Output of a DFT surrogate for known or invented materials (not calculations).

## tetragonal AlLaSn2 (P4/mmm, no. 123), (102) facet
an ML model of the study of adsorption in HSE06+D4 (starting from r2SCAN's structures) results
adsorption energy of OH by HSE06+D4: -1.38 eV

## Y4Hf3ZrSi4 (Cmm2)
ML-r²SCAN results
predicted band gap: 0.00 eV

## orthorhombic Ba2CIrOs3Pt3 (Pmm2, no. 25)
ML-r²SCAN results
predicted band gap: 0.00 eV

## Ga0.375In0.625As/In0.125Al0.6875Ga0.1875As0.4375Sb0.5625 heterojunction, coherently strained to (001)-oriented GaSb
ML-HSE06 + SOC results
remark: this method failed a lab check
hole barrier from the first layer into the second: -0.01 eV

## tetragonal BaSb2Ti2 (I4/mmm, no. 139)
ML-r²SCAN results
resistivity at 300 K: 89 μΩ cm

## amorphous Ti43Sr37Si20 oxide
ML-r2SCAN+rVV10 results
remark: a learned potential made the glass
Young's modulus: 75 GPa

## monoclinic FeTh (P2_1/m, no. 11), (111) facet
ML-r²SCAN results
surface energy: 1.07 J/m2

## Ru(0001) on BP(110) (zinc blende structure)
ML-r2SCAN+rVV10 results
remark: this method failed a lab check
work of separation: 3.48 J/m²

## rhombohedral C7Hf12N4 (R-3m, no. 166)
ML-r²SCAN results
resistivity at 300 K: 20.6 μΩ cm

## cubic MgTe (Fm-3m, no. 225), H interstitial (H_{i})
an ML model of the study of a defect (r2SCAN+rVV10, against HSE06's band edges) results
remark: further charges may be stable
defect's formation energy in mid-gap, under the growth that favours it: 1.97 eV

## LaAl0.25Lu0.75O3/BaTiO3 on LaAl0.5In0.5O3(001)
an ML model of a dielectric-dependent hybrid + SOC results
remark: this method failed a lab check
electron barrier from the first layer into the second: -3.43 eV

## tetragonal Co2Cr2Ga3Rh (P4/mmm, no. 123)
ML-r²SCAN results
remark: without LO-TO splitting
highest zone-center phonon: 275 cm-1

## rhombohedral Bi3SbSe6 (R3m, no. 160), (11-20) facet
ML-RPBE results
adsorption energy of O by RPBE: 1.35 eV

## tetragonal ordered BeTe0.5Se0.5 (I-42d, no. 122), H interstitial (H_{i})
an ML model of the study of a defect (r2SCAN, against HSE06's band edges) results
remark: further charges may be stable
defect's formation energy in mid-gap, under the growth that favours it: 2.05 eV

## P63/mmc Er(10-10) on F-43m AlP(100), fit 2
ML-r2SCAN+rVV10 results
remark: this method failed a lab check
work of separation: 2.94 J/m²

## hexagonal CuSc3Te2Zr3 (P-62m, no. 189), Sc/Cu site exchange, charge: 0
ML-r²SCAN results
energy to exchange two nearby atoms: 1.87 eV